{"formula": "YSb15O24", "sg": "Pm", "xc": "ML-hybrid DFT (HSE06)", "estimated band gap [eV]": 3.31}
{"formula": "Ga3Ta3V(010) surface", "sg": "C2/m, no. 12", "xc": "ML-DFT (r2SCAN)", "electron work function [eV]": 4.64}
{"formula": "La2O4Sr", "sg": "Cmcm, no. 63", "xc": "ML-DFT (r2SCAN)", "ΔE_f [eV per atom]": -3.42}
{"formula": "BaSc2Te4", "sg": "Pnma, no. 62", "case": "H interstitial (H_i), at the chemical potential limit most favorable to the defect", "xc": "ML-r²SCAN with HSE06 band edges", "remark": "further charges may be stable", "ΔH_f (E_F = E_VBM + E_g/2) [eV]": 1.80}
{"formula": "GaAs", "sg": "F-43m", "case": "interstitial Al", "xc": "an ML model of the study of a defect (r²SCAN+rVV10, against HSE06's band edges)", "remark": "further charges may be stable", "defect formation enthalpy at mid-gap E_F under the growth conditions most favourable to the defect [eV]": 3.23}
{"formula": "CdS4Zn3", "sg": "R3m, no. 160", "xc": "ML-DFT (r2SCAN)", "low-frequency dielectric constant": 8.7}
{"formula": "Co3La2Si3Y", "sg": "P-6, no. 174", "xc": "ML-DFT (r2SCAN)", "remark": "without LO-TO splitting", "top zone-centre optical mode [cm^-1]": 330}
{"formula": "Ru3SbY(001) surface", "sg": "I4mm, no. 107", "xc": "an ML model of the study of adsorption in HSE06+D4 (starting from r²SCAN's structures)", "ΔE_ads of H (HSE06-D4) [eV]": -0.74}